Learned estimates of DFT results for materials that may not exist

| Crystal | Space group | Theory | Remark | Result |
|---|---|---|---|---|
| Nb-Rh-Zn compound Nb5Rh4Zn | P4/mmm | ML-DFT-r2SCAN | - | plasma frequency 6.08 eV |
| 93.6SiO2–3.2Ta2O5–3.2La2O3 glass (mol%) | - | ML-DFT-HSE06 | a learned potential made the glass | predicted gap with tail states 5.84 eV |